formula  space group  method  result
Sc2 Sr1 Te4  Cmcm  ML-r2SCAN+rVV10  effective mass of holes 0.46 m₀
Bi8 F8 O4 S3 Se1  Pm$\bar{3}$  ML-r²SCAN  effective mass of holes 2.53 m₀
C$_{10}$H$_{10}$Br$_2$CdN$_2$  Pnnm  ML-r2SCAN+rVV10  effective mass of holes 2.79 m₀
B4 O10 Sr3 Zn1  Pca2$_1$  ML-r²SCAN  effective mass of holes 10.1 m₀
C$_{13}$H$_9$BF$_2$Cl$_2$O  Cc  ML-r2SCAN+rVV10  effective mass of holes 7.5 m₀
lithium copper pyrophosphate  C2/c  ML-r²SCAN  effective mass of holes 13.6 m₀
Cd3 In2 Mg1 Se2 Te5  I4/m  ML-r2SCAN+rVV10  effective mass of holes 0.75 m₀
Al2 O7 Si1 Sr2  P$\bar{4}$2$_1$m  ML-r²SCAN  effective mass of holes 5.7 m₀
lithium barium orthophosphate  P31c  ML-r²SCAN  effective mass of holes 3.3 m₀
F5 Fe5 O7 V1  Pmn2$_1$  ML-r2SCAN+U  effective mass of holes 6.0 m₀
B3 S6 Sc1  R$\bar{3}$  ML-r2SCAN+rVV10, without spin-orbit coupling, averaged at 300 K, over all directions  average effective mass of holes 1.63 m₀
Cs1 Eu1 O8 Te2  P$\bar{1}$  ML-r²SCAN  effective mass of holes 9.9 m₀